README: all listed values are machine-learned estimates of what the stated method would give and should not be cited as calculations or measurements. Some random noise has been added.

Entry for the Be/Si(110) heterointerface hosting an extra Ag atom between lattice sites (remark: an idealized interface): ML-estimated r2SCAN dopant segregation energy = -1.8 eV.
If ML-estimated r2SCAN+rVV10 is used for an overlayer of Ni(001) on β-NaFeO2-type LiGaO2(010) with 1.1e15 atoms/cm² of H at the buried interface (remark: this method failed a lab check: a work of adhesion's change between two substrates), the resulting separation energy per unit area (after relaxation, impurity kept on the side that minimizes the energy) is 1.5 J/m2.
At the ML-estimated HSE06 level, the binding energy for As occupying one Si site and Au on the Ge sublattice on neighbouring sites in SiGe, ordered as zinc blende (the real alloy is random) (remark: all defects neutral) is 1.2 eV.
Estimated work of separation (relaxed separated slabs minus the joined interface, per unit area, with the impurity on its preferred side) for the Au(001)/NiGe(011) (MnP structure) interface with an amount of F equivalent to 0.93 ML (remark: this method has passed no lab check, and failed one on pairs that react) (ML-estimated r2SCAN+rVV10): 0.6 J/m2.
For the 1NN complex of a vacancy on the O sublattice with the Sc_Al substitutional defect in Al2O3 (R-3c), the binding energy (neutral pair relative to its separate neutral parts, positive if bound) expected from ML-estimated HSE06 is 0.4 eV.
For a system consisting of W at an interstitial site in the interfacial region of Ru2Si/Ge(110) (remark: an idealized interface), the ML-estimated r2SCAN dopant segregation energy (best interface site relative to the semiconductor interior, negative if the interface is preferred) is about -3.4 eV.
Turning to substitutional Ni on the Ge site with Zn at an interstitial site as its nearest neighbour in SiGe (F-43m), the ML-estimated HSE06 defect-pair binding energy (all species neutral, positive for attraction) amounts to 1.8 eV.
For the defect binding energy (pair and separate parts all uncharged, positive means bound) of a pair of adjacent defects in LaAlO3 (R-3c) comprising an interstitial O atom and Si on the La sublattice, ML-estimated HSE06 yields 6.0 eV.
ML-estimated HSE06 | SiGe, ordered as zinc blende (the real alloy is random) containing Sb occupying one Si site and Zr at a site normally held by Si as nearest neighbours | neutral binding energy (referenced to the two isolated neutral defects, positive if pairing is favoured) | 0.42 eV
Method: ML-estimated HSE06; property: neutral complex binding energy; structure: the Sc_Hf substitutional defect and vanadium at an interstitial site in adjacent positions in the HfO2 (P21/c) lattice; value: about 5.60 eV.
Result for tetragonal SrTiO3 with As substituting for O sitting right next to an extra Ag atom between lattice sites, ML-estimated HSE06 level, pair binding strength (energy by which the neutral pair lies below its separate neutral constituents): 3.1 eV.
